According to ML-r2SCAN + spin-orbit coupling, Mn2Ru(CN)6 (P-31m) has a spin-splitting parameter α of the valence band of 0.0000 eV Å.
At the ML-r2SCAN + spin-orbit coupling level, CsRbNa6H8 (#60) shows a spin-splitting parameter α of the valence band of 0.0000 eV Å.
At the ML-r2SCAN + spin-orbit coupling level, C7H3BaPO4 (#15) shows a spin-splitting parameter α of the valence band of 0.0000 eV Å.
At the ML-r2SCAN + spin-orbit coupling level, TiAs2O7 (titanium pyroarsenate) (#205) shows a spin-splitting parameter α of the valence band of 0.0000 eV Å.
At the ML-r2SCAN + spin-orbit coupling level, InRhSe3 (C2/m) shows a spin-splitting parameter α of the valence band of 0.0000 eV Å.
According to ML-r2SCAN + spin-orbit coupling, BaLaHfN3 (#11) has a spin-splitting parameter α of the valence band of 0.0000 eV Å.
According to ML-r2SCAN + spin-orbit coupling, Ag2CaMg(PO4)2 (#14) has a spin-splitting parameter α of the valence band of 0.0000 eV Å.
According to ML-r2SCAN + spin-orbit coupling, Ni2Sn8Ge8H16O (Pc) has a spin-splitting parameter α of the valence band of 0.1854 eV Å.
At the ML-r2SCAN + spin-orbit coupling level, RbSiGeN3 (Ibam) shows a spin-splitting parameter α of the valence band of 0.0000 eV Å.
According to ML-r2SCAN + spin-orbit coupling, C10H10AgBF4N4O (#18) has a spin-splitting parameter α of the valence band of 0.0856 eV Å.
According to ML-r2SCAN + spin-orbit coupling, Rb2Na2TeS (P4mm) has a spin-splitting parameter α of the valence band of 0.0811 eV Å.
According to ML-r2SCAN + spin-orbit coupling, Ca2Sr(OH)6 (P21/c) has a spin-splitting parameter α of the valence band of 0.0000 eV Å.
At the ML-r2SCAN + spin-orbit coupling level, BiSc2O4 (#126) shows a spin-splitting parameter α of the valence band of 0.0000 eV Å.
According to ML-r2SCAN + spin-orbit coupling, Se12H20Ge2Te2 (#14) has a spin-splitting parameter α of the valence band of 0.0000 eV Å.
At the ML-r2SCAN + spin-orbit coupling level, Cs2NaScCl6 (cesium sodium scandium chloride) (#225) shows a spin-splitting parameter α of the valence band of 0.0000 eV Å.
At the ML-r2SCAN + spin-orbit coupling level, Ge8TeH5N2Cl2O4 (P21/c) shows a spin-splitting parameter α of the valence band of 0.0000 eV Å.